According to ML-r²SCAN+rVV10, Ga₂Si₂O₇(100) in Fd-3m, no. 227 has an ionization potential (IP) of 7.41 eV. According to ML-r²SCAN, the (010) surface plane of Li₂Si₂O₅ (LS2) in Ccc2, no. 37 has an ionization potential (IP) of 6.60 eV. According to ML-r²SCAN, Hg₂Ag₂SiSe₂S₃(100) in C2, no. 5 has an ionization potential (IP) of 5.43 eV. According to ML-r²SCAN+rVV10, PdLaSb(331) in F-43m, no. 216 has an ionization potential (IP) of 3.47 eV. According to ML-r²SCAN+rVV10, the (001) surface of LiSn2BrCl4 in P-1 has an ionization potential (IP) of 6.71 eV. At the ML-r²SCAN+rVV10 level, AlLaTe₃(110) in P2₁/c, no. 14 shows an ionization potential (IP) of 5.29 eV. According to ML-r²SCAN+rVV10, Pb₂SF₂(310) in I4/mmm, no. 139 has an ionization potential (IP) of 4.74 eV. According to ML-r²SCAN, Sn₅C₂N₄(10-10) in P6₃cm, no. 185 has an ionization potential (IP) of 4.94 eV.